| compound | symmetry | case | method | result |
|---|---|---|---|---|
| Ce3CoInS7 | P63 | evaluated at temperature T = 300 K | ML-r2SCAN meta-GGA | lattice thermal conductivity κl in the absence of isotopic disorder 1.08 W/(m·K) |
| Sc4InGa3W2N12 | Cm | - | ML-r2SCAN meta-GGA | directionally averaged lattice thermal conductivity κl at room temperature for a monoisotopic composition (Peierls–Boltzmann equation, r2SCAN) 20.4 W/(m·K) |
| BiAlCl6 | P21/c | evaluated at temperature T = 300 K | ML-r²SCAN+rVV10 | lattice thermal conductivity κl in the absence of isotopic disorder 0.47 W/(m·K) |
| La6LuO6N3 | R-3m | temperature: 300 | ML-r2SCAN meta-GGA | directionally averaged lattice thermal conductivity κl at room temperature for a monoisotopic composition (Peierls–Boltzmann equation, r2SCAN) 4.4 W/(m·K) |
| Be5TeS4 | R3m | evaluated at temperature T = 300 K | ML-r²SCAN+rVV10 | lattice thermal conductivity κl in the absence of isotopic disorder 55 W/(m·K) |
| xenotime-type LaPO4 | - | temperature: 300 | ML-r2SCAN meta-GGA | directionally averaged lattice thermal conductivity κl at room temperature for a monoisotopic composition (Peierls–Boltzmann equation, r2SCAN) 11.3 W/(m·K) |
| V2SiSe4 | Pnma | evaluated at temperature T = 300 K | ML-r²SCAN+rVV10 | lattice thermal conductivity κl in the absence of isotopic disorder 7.6 W/(m·K) |
| C26H16N6 | P-1 | evaluated at temperature T = 300 K | ML-r2SCAN meta-GGA | lattice thermal conductivity κl in the absence of isotopic disorder 2.20 W/(m·K) |
| Si13As9 | I41/amd | temperature: 300 | ML-r2SCAN meta-GGA | directionally averaged lattice thermal conductivity κl at room temperature for a monoisotopic composition (Peierls–Boltzmann equation, r2SCAN) 21.7 W/(m·K) |
| Nb3V2Ag15Se5S15 | Pc | evaluated at temperature T = 300 K | ML-r²SCAN+rVV10 | lattice thermal conductivity κl in the absence of isotopic disorder 0.39 W/(m·K) |
| Al2GeTe | R32 | - | ML-r²SCAN+rVV10 | directionally averaged lattice thermal conductivity κl at room temperature for a monoisotopic composition (Peierls–Boltzmann equation, r2SCAN) 15.4 W/(m·K) |
| Sc2SiTe | I-42d | - | ML-r2SCAN meta-GGA | directionally averaged lattice thermal conductivity κl at room temperature for a monoisotopic composition (Peierls–Boltzmann equation, r2SCAN) 6.8 W/(m·K) |